Estimates, from a fitted model

props['MnSm4S6O']['ML-estimated Young's modulus'] = '88 GPa'